Surrogate-model predictions

[ML-predicted HSE06] diamond-cubic Ge in Fd-3m, complex formed by a substitutional tellurium dopant and an interstitial oxygen atom: E_bind ((Te_Ge-O_i)[2+] from Te_Ge[2+] + O_i[0], energy cost of separating the pair) = 0.11 eV